Surrogate-model predictions

1. P63/mmc Ti2InN(0001) on R-3m B6P(01-12): ML-estimated r2SCAN+rVV10 (remark: this method failed a lab check: work of separation) work of separation per unit area 5.34 J/m2
2. P3̄m1 MgAl₂C₂(0001) on a R3̄m Sr₂NBr(0001) substrate: ML-estimated r2SCAN+rVV10 work of separation per unit area 0.28 J/m2
3. Fm3̄m Co(100) on a Fd3̄m YNi₂(100) substrate: ML-estimated r2SCAN+rVV10 work of separation per unit area 4.06 J/m2
4. Pm-3m RbCaF3(100) on Fm-3m K2SnCl6(100): ML-estimated r2SCAN+rVV10 work of separation per unit area 0.28 J/m2
5. C2/c SnNb₂O₆(100) on an Amm2 BaTiO₃(010) substrate: ML-estimated r2SCAN+rVV10 work of separation per unit area 0.54 J/m2
6. P6₃/mmc Zr(101̄1) on a P6₃/mmc Cr₂AlC(101̄0) substrate: ML-estimated r2SCAN+rVV10 work of separation per unit area 3.36 J/m2
7. Ir(001) coating on N-terminated Ta₂N(112̄1) (ε-Fe2N structure): ML-estimated r2SCAN+rVV10 (remark: this method has passed no lab check, and failed one on pairs that react) interface separation energy 3.89 J/m2
8. Im3̄m Fe(110) on a R3̄m Ba₂NF(101̄4) substrate: ML-estimated r2SCAN+rVV10 (remark: this method failed a lab check: work of separation) work of separation per unit area 0.97 J/m2
9. Im3̄m K(110) on a Fd3̄m PrPt₂(110) substrate: ML-estimated r2SCAN+rVV10 work of separation per unit area 1.17 J/m2
10. Fm-3m YSe(100) on Pnma SrZrO3(101): ML-estimated r2SCAN+rVV10 (remark: this method failed a lab check: work of separation) work of separation per unit area 1.49 J/m2
11. Im3̄m Mo(110) on a Pm3̄m YPd₃(100) substrate: ML-estimated r2SCAN+rVV10 work of separation per unit area 3.98 J/m2
12. Pnma MoGe₂(101) on an I4/mmm TiAl₃(101) substrate: ML-estimated r2SCAN+rVV10 work of separation per unit area 3.02 J/m2
13. Ca(111) on B-ended TaB2(0001) (aluminium diboride structure): ML-estimated r2SCAN+rVV10 (remark: this method has passed no lab check, and failed one on pairs that react) interface separation energy 2.96 J/m2
14. Im3̄m K(111) on a P6₃/mmc C(0001) substrate: ML-estimated r2SCAN+rVV10 work of separation per unit area 0.4 J/m2
15. Pnnm NiSb₂(010) on a P6/mmm SrAg₅(112̄1) substrate: ML-estimated r2SCAN+rVV10 work of separation per unit area 1.48 J/m2
16. Pnnm Pd2B(010) on P213 CoSi(100): ML-estimated r2SCAN+rVV10 work of separation per unit area 2.82 J/m2
17. Pnnm CaBr2(010) on Pnnm InS(010): ML-estimated r2SCAN+rVV10 work of separation per unit area 0.5 J/m2
18. I4/mcm Ta₂Si(211) on a P6₃/mmc Co(101̄1) substrate: ML-estimated r2SCAN+rVV10 work of separation per unit area 4.64 J/m2
19. Cmcm TiSi₂(001) on a P3̄m1 SrZn₂As₂(101̄1) substrate: ML-estimated r2SCAN+rVV10 (remark: this method failed a lab check: work of separation) work of separation per unit area 1.01 J/m2
20. Fd3̄m Ag₂MoO₄(110) on a Pm3̄m LaAlO₃(110) substrate: ML-estimated r2SCAN+rVV10 work of separation per unit area 1.59 J/m2
21. P6₃/mmc SrCuAs(112̄0) on an I4̄2d AgGaTe₂(101) substrate: ML-estimated r2SCAN+rVV10 work of separation per unit area 1.03 J/m2
22. RuAl(110) coating on TiSi(210) (FeB structure): ML-estimated r2SCAN+rVV10 (remark: this method has passed no lab check, and failed one on pairs that react) interface separation energy 4.04 J/m2
23. Fm-3m Pd(100) on Pm-3m TbHg(111): ML-estimated r2SCAN+rVV10 work of separation per unit area 3.94 J/m2
24. I4/mmm In(101) on a Fm3̄m GeTe(100) substrate: ML-estimated r2SCAN+rVV10 (remark: this method failed a lab check: work of separation) work of separation per unit area 0.66 J/m2
25. R3c LiNbO₃(112̄0) on a P3̄m1 SnSe₂(0001) substrate: ML-estimated r2SCAN+rVV10 work of separation per unit area 0.23 J/m2
26. Fm3̄m Pd(110) on a F4̄3m YNiSb(110) substrate: ML-estimated r2SCAN+rVV10 (remark: this method failed a lab check: work of separation) work of separation per unit area 3.19 J/m2
27. Al₃Sc(111) coating on ZrSi(210) (FeB structure): ML-estimated r2SCAN+rVV10 (remark: this method has passed no lab check, and failed one on pairs that react) interface separation energy 2.51 J/m2
28. C2/m AlNbO₄(201̄) on a Fm3̄m MgSe(100) substrate: ML-estimated r2SCAN+rVV10 work of separation per unit area 0.75 J/m2
29. R3̄m PtCoO₂(011̄2) on a Pm3̄m KMgH₃(110) substrate: ML-estimated r2SCAN+rVV10 (remark: this method failed a lab check: work of separation) work of separation per unit area 1.56 J/m2
30. R3̄m NaYS₂(0001) on a Cmcm BaCu₄S₃(010) substrate: ML-estimated r2SCAN+rVV10 work of separation per unit area 1.08 J/m2
31. Pm3̄m SmRh(111) on a P6₃/mmc WS₂(0001) substrate: ML-estimated r2SCAN+rVV10 (remark: this method failed a lab check: work of separation) work of separation per unit area 1.3 J/m2
32. Im3̄m Ta(110) on a Pnma ZrGe(010) substrate: ML-estimated r2SCAN+rVV10 work of separation per unit area 3.58 J/m2